compound	symmetry	system	functional	remark	result
AlSi<sub>2</sub>	Cmcm, orthorhombic	-	ML-HSEsol	-	predicted energy band gap 0.00 eV
Al<sub>0.375</sub>Ga<sub>0.625</sub>As/ZnSe<sub>0.8125</sub>Te<sub>0.1875</sub> heterostructure (substrate: InP(001))	-	-	ML-HSE06 + SOC	this method failed a lab check	conduction band discontinuity ΔE<sub>c</sub> (positive if higher in ZnSe<sub>0.8125</sub>Te<sub>0.1875</sub>) 0.02 eV
BaCa4As2PbSe3	P21	-	ML-r2SCAN+rVV10	-	shear modulus G 28.5 GPa
PrBi<sub>2</sub>Sb<sub>2</sub>RhAu<sub>4</sub>	P-6m2, hexagonal	-	ML-r²SCAN	-	plasma energy 3.95 eV
OsZn on amorphous HfO2	-	-	ML-r²SCAN	a learned potential made the glass; this method failed a lab check	gate electrode EWF 3.87 eV
La<sub>3</sub>CaAlS<sub>7</sub>	P6<sub>3</sub>, hexagonal	-	ML-r2SCAN+rVV10	-	CBM effective mass 1.55 m₀
Mg5ZnIn6	Fmm2	-	ML-r²SCAN	-	shear modulus G 15.7 GPa
F-43m SiC(111)B on P-4m2 Si3Ge(110) [diamond structure (100)]	-	-	ML-r2SCAN+rVV10	this method failed a lab check	separation work 3.68 J/m^2
film of CuPd(110) on CaO(001) (rock salt structure)	-	-	ML-r2SCAN+rVV10 with HSE06 band edges	-	n-type barrier height 3.01 eV
Zn<sub>4</sub>SbPN<sub>4</sub>Cl<sub>4</sub>F<sub>2</sub>	Pmmm, orthorhombic	-	ML-r2SCAN+rVV10	-	bulk elastic modulus 68 GPa
barium fluorotitanate (BaTiF<sub>6</sub>)	R-3m, rhombohedral	(0001) surface, from the bulk band edges	ML-r2SCAN+U	-	ionization potential (IP) 9.29 eV
Be<sub>4</sub>MoO<sub>7</sub>	P6<sub>3</sub>mc, hexagonal	-	ML-r²SCAN	-	shear modulus G 127 GPa
chromium monoarsenide (CrAs)	P2<sub>1</sub>3, cubic	-	ML-r²SCAN	-	predicted energy band gap 0.00 eV
Cs<sub>2</sub>Tl<sub>2</sub>As<sub>2</sub>O<sub>7</sub>	Imm2, orthorhombic	-	ML-HSE	-	optical dielectric constant 3.09
CuNiF<sub>4</sub>	Pc, monoclinic	(0 1 0) surface	ML-r2SCAN+U	-	surface energy γ 0.69 J/m^2
crystalline YGaN<sub>2</sub> in contact with a-HfO<sub>2</sub>	-	-	ML-r²SCAN	a learned potential made the glass	unrelaxed work of separation 2.55 J/m^2
Ca3Pb4S7	R3	(11-20) surface	ML-r2SCAN+rVV10	-	ionization potential (IP) 4.93 eV
Y<sub>2</sub>Sc<sub>5</sub>AlInB<sub>2</sub>Ru<sub>5</sub>	P1, triclinic	-	ML-GGA-PBEsol	-	electron-phonon resistivity at 300 K 87 uOhm cm
Au<sub>4</sub>InZn<sub>2</sub>Nb	I4/mmm, tetragonal	-	ML-r²SCAN	-	plasma energy 5.76 eV
NaCu<sub>3</sub>F<sub>8</sub>	P-1, triclinic	-	ML-r²SCAN	-	bulk elastic modulus 49.1 GPa
Cr5GeS4	I4/m	-	ML-r²SCAN	-	electron-phonon resistivity at 300 K 79 uOhm cm
C<sub>15</sub>H<sub>13</sub>ClO<sub>5</sub>	P-1, triclinic	-	ML-DD-r2SCANH	-	predicted energy band gap 4.85 eV
amorphous Si58Zn42 oxide	-	-	ML-r²SCAN	a learned potential made the glass	total dielectric constant (electronic + ionic) 6.59
a-Zn<sub>0.46</sub>In<sub>0.29</sub>Sn<sub>0.14</sub>Ga<sub>0.11</sub>O<sub>x</sub>	-	-	ML-r2SCAN+rVV10	a learned potential made the glass	formation energy E<sub>f</sub> -1.71 eV/atom
TiRu(100) on an AlAsO<sub>4</sub>(01-12) substrate	-	-	ML-r2SCAN+rVV10	this method failed a lab check	separation work 3.28 J/m^2
amorphous Ti77Al23 oxide	-	-	ML-r2SCAN+rVV10	a learned potential made the glass	formation energy E<sub>f</sub> -3.28 eV/atom
Zn<sub>2</sub>TeSe	I-42d, tetragonal	point defect N<sub>Te</sub>	ML-HSE	further charges may be stable	charge-state transition level (0/−1) referenced to the VBM 0.05 eV
LaAl0.25Sc0.75O3/Ba0.5Pb0.5HfO3 on Na0.5Ag0.5NbO3(001)	-	-	an ML model of a dielectric-dependent hybrid + SOC	this method failed a lab check	valence band discontinuity ΔE<sub>v</sub> (positive if higher in LaAl<sub>0.25</sub>Sc<sub>0.75</sub>O<sub>3</sub>) -0.47 eV
LaAu4In2	I4/mmm	neutral In vacancy, In-rich	ML-r²SCAN	-	formation energy E<sub>f</sub> 0.71 eV
InAlP<sub>2</sub>	P-6m2, hexagonal	point defect P<sub>In</sub>, at the defect's most favorable μ limit	ML-r2SCAN with HSE06 band edges	further charges may be stable	midgap formation energy 1.78 eV
Ag(111) on top of AlN(11-20), coincidence cell 2	-	-	ML-r2SCAN+rVV10 with HSE06 band edges	this method failed a lab check	n-type barrier height 2.86 eV
Ba<sub>3</sub>Sr<sub>3</sub>Sb<sub>2</sub>As<sub>2</sub>	Pa-3, cubic	-	ML-r²SCAN	-	shear modulus G 16.1 GPa